Machine-learning estimates (not calculations)

Calculations on LiBr(100)/orthorhombic BaTiO₃(010) with ML-r2SCAN+rVV10 with HSE06 band edges yield a hole barrier from LiBr into BaTiO₃ of 0.65 eV.
Calculations on Ga₃PtTa₂ (P6₃/mmc) with ML-r2SCAN yield a G-modulus of 99 GPa.
With an ML model of the study of adsorption in HSE06 (starting from r2SCAN+rVV10's structures), we obtain for Mg₁₄Ni₈Si₈Y (001) (Amm2) an O adsorption energy (HSE06) of -1.29 eV.
Calculations on monolayer WSSe (Se side down) supported on PtTe with ML-r2SCAN+rVV10 yield a work of adhesion W_adh for rigid separation of 0.33 J m⁻².
Calculations on MgO₃₂Pa₃Sb₄Sc₁₂ (P2₁) with ML-r2SCAN yield a hole effective mass of 22.2 m₀.
With ML-r2SCAN+rVV10, we obtain for Cu₃NbSSe₂Te (Cm) a predicted band gap Eg of 1.30 eV.
With ML-r2SCAN+rVV10, we obtain for a bilayer of CuTe₂Br (remark: this method failed a lab check) a separation energy per unit area of 0.314 J m⁻².
Calculations on O₁₂Pb₄TiZr₃ (Pm) with ML-HSE06 (remark: without LO-TO splitting) yield a highest phonon wavenumber at q = 0 (without LO–TO splitting) of 782 cm-1.
With ML-r2SCAN, we obtain for a-FeCrScB (atomic ratio Fe:Cr:Sc:B = 67:14:8:11) (remark: a learned potential made the glass) an energy of formation of 0.14 eV atom⁻¹.
With ML-r2SCAN+rVV10, we obtain for monolayer arsenene supported on Os(0001) a work of adhesion W_adh for rigid separation of 1.97 J m⁻².
With ML-r2SCAN+rVV10, we obtain for Al₄Be₄CeIn₃Te₁₆ (P321) (remark: without LO-TO splitting) a highest phonon wavenumber at q = 0 (without LO–TO splitting) of 493 cm-1.
Calculations on Mg₆Ni₆Y (Immm) with ML-r2SCAN yield a ΔHf of -0.15 eV atom⁻¹.
With ML-r2SCAN+rVV10, we obtain for CeKLiSe₃ (P2₁/m) a hole effective mass of 3.4 m₀.
Calculations on Ru₃Sr₁₁ (123) (Immm) with ML-r2SCAN yield a workfunction of 2.56 eV.
With ML-r2SCAN, we obtain for Ir₂LaNaO₆ (120) (Pmn2₁) a surface energy γ of 1.38 J m⁻².
With ML-HSE06, we obtain for Li on Mg's site in CaMg3SiN4 (I41/a) (remark: further charges may be stable) a transition level ε(1+/0) measured from the VBM of 0.27 eV.
With ML-r2SCAN, we obtain for KNa₃Nb₄O₁₂ (C2/c) a G-modulus of 46.1 GPa.
Calculations on a bilayer of TaCoTe₂ with ML-r2SCAN+rVV10 (remark: this method failed a lab check) yield a separation energy per unit area of 0.372 J m⁻².
Calculations on La(HCO₂)(SO₄)·H₂O (P4₁) with ML-r2SCAN+rVV10 yield a bulk modulus of 48.3 GPa.
With ML-HSE06, we obtain for BeCd₄S₃Sb₄Te₈ (R3̄m) a predicted band gap Eg of 0.80 eV.
With ML-r2SCAN, we obtain for the (103) surface of Ba2As7Br (P21/m) a valence band maximum below the vacuum level of 4.44 eV.
Calculations on oxygen vacancy diffusion in La₂CuO₄ (lanthanum cuprate) (I4/mmm) (ion charge: -2, path: the easiest) with ML-HSE06 on a learned potential's paths yield an Em of 0.72 eV.
With ML-r2SCAN, quasi-harmonic to first order, we obtain for As₃Mo₂Nb₃O₁₂ (C2/m) a mean linear thermal expansion coefficient at 300 K from r2SCAN of 4.1 ppm/°C.
Calculations on Ba₂Cu₂F₁₁In (P3₂) with ML-HSE06 yield a predicted band gap Eg of 5.10 eV.